Surrogate-model predictions

According to ML-estimated r²SCAN+rVV10, cubic LaMg3(111) deposited on orthorhombic W2C(010) has a separation work of 3.8 J/m2. At the ML-estimated r²SCAN+rVV10 level, cubic HfRu(110) deposited on cubic Nb(100) shows a separation work of 4.1 J/m2. At the ML-estimated r²SCAN+rVV10 level, a CoAl(110)/Ti-terminated Ti2SnC(0001) stack (remark: this method has passed no lab check, and failed one on pairs that react) shows an ideal work of separation (W_sep) of 4.7 J/m2. At the ML-estimated r²SCAN+rVV10 level, orthorhombic Ru5Si3(100) deposited on tetragonal SnF4(001) (remark: this method failed a lab check: work of separation) shows a separation work of 1 J/m2. According to ML-estimated r²SCAN+rVV10, monoclinic MoTe2(001) deposited on cubic V3Si(100) has a separation work of 1.6 J/m2. At the ML-estimated r²SCAN+rVV10 level, Im-3m Cs(111) on Im-3m Cr(111) shows a separation work of 0.6 J/m2. At the ML-estimated r²SCAN+rVV10 level, rhombohedral IrF3(10-14) deposited on orthorhombic ScAlO3(100) shows a separation work of 3 J/m2. At the ML-estimated r²SCAN+rVV10 level, orthorhombic Cu3Sn(100) deposited on hexagonal Mg(10-10) shows a separation work of 1.7 J/m2.